Estimated by a model fitted to DFT

Q: What does ML-estimated r2SCAN+rVV10 give for cubic Si(111) with a cubic SrHg(100) overlayer (remark: this method failed a lab check: work of separation)?
A: The work of separation is 2.5 J/m^2.